{"compound": "lithium aluminum hexahydride", "space_group": "Fm3̄m", "method": "ML-r²SCAN", "energy distance from the lowest conduction band to the next [eV]": 1.7}
{"compound": "Tl₂YAcSe₄", "space_group": "P2/m", "method": "ML-r²SCAN+rVV10", "energy distance from the lowest conduction band to the next [eV]": 0.0}
{"compound": "Pr₂YBe₉P₉", "space_group": "R3̄m", "method": "ML-r²SCAN", "energy distance from the lowest conduction band to the next [eV]": 0.3}
{"compound": "Cs₃AcSm₂Se₆", "space_group": "P1", "method": "ML-r²SCAN+rVV10", "energy distance from the lowest conduction band to the next [eV]": 0.3}